Estimates for ideal, clean interfaces

ML-r2SCAN+rVV10 run on I4/mmm Pt2Si(100) on I41/a BaMoO4(001) (remark: this method failed a lab check: work of separation) finished: ideal work of separation = 0.59 J/m^2
ML-r2SCAN+rVV10 run on lithium hydride (100) [Fm-3m] on top of BaCu2O2(001) [I41/amd] finished: ideal work of separation = 0.91 J/m^2
ML-r2SCAN+rVV10 run on Zr3Al3C5(0001) [P63/mmc] on top of InGaO3(10-10) [P63/mmc] (remark: this method failed a lab check: work of separation) finished: ideal work of separation = 2.56 J/m^2
ML-r2SCAN+rVV10 run on Sc3InN(110) [Pm-3m] on top of gallium phosphide (110) [F-43m] (remark: this method failed a lab check: work of separation) finished: ideal work of separation = 1.88 J/m^2
ML-r2SCAN+rVV10 run on F-43m GaP(111)B on R-3 YI3(0001) finished: ideal work of separation = 0.25 J/m^2
ML-r2SCAN+rVV10 run on cobalt disilicide (111) [Fm-3m] on top of palladium(100) [Fm-3m] finished: ideal work of separation = 4.09 J/m^2
ML-r2SCAN+rVV10 run on titanium digermanide (010) [Fddd] on top of pentaniobium trisilicide (110) [I4/mcm] finished: ideal work of separation = 3.43 J/m^2
ML-r2SCAN+rVV10 run on Hf5Si3(10-10) [P63/mcm] on top of NdCd(110) [Pm-3m] finished: ideal work of separation = 2.83 J/m^2
ML-r2SCAN+rVV10 run on FeNi3(110) [Pm-3m] on top of zinc tungstate (010) [P2/c] (remark: this method failed a lab check: work of separation) finished: ideal work of separation = 1.45 J/m^2
ML-r2SCAN+rVV10 run on MgAu(110) [Pm-3m] on top of gallium phosphide (110) [F-43m] (remark: this method failed a lab check: work of separation) finished: ideal work of separation = 1.18 J/m^2
ML-r2SCAN+rVV10 run on Ta5B6(010) [Cmmm] on top of CoPt(001) [P4/mmm] finished: ideal work of separation = 5.84 J/m^2
ML-r2SCAN+rVV10 run on lithium bromide (100) [Fm-3m] on top of copper tantalum selenide (110) [P-43m] finished: ideal work of separation = 0.4 J/m^2
ML-r2SCAN+rVV10 run on TiW(100) [Fd-3m] [bcc (100)] on top of YAg(111) [Pm-3m] finished: ideal work of separation = 2.65 J/m^2
ML-r2SCAN+rVV10 run on molybdenum dioxide (001) [P42/mnm] on top of nickel germanide (001) [Pnma] finished: ideal work of separation = 1.48 J/m^2
ML-r2SCAN+rVV10 run on gold(111) coating on molybdenum diboride (01−12) (remark: this method has passed no lab check, and failed one on pairs that react) finished: ideal work of separation = 2.83 J/m^2
ML-r2SCAN+rVV10 run on Fm-3m Rh(110) on C2/m BiS2(10-1) (remark: this method failed a lab check: work of separation) finished: ideal work of separation = 2.92 J/m^2